Estimated by a model fitted to DFT

Calculations on P63/mmc NiSb(10-10) on Pm-3m Ti3InN(111) with estimated r2SCAN+rVV10 yield an ideal work of separation (W_sep) of 2.39 J/m².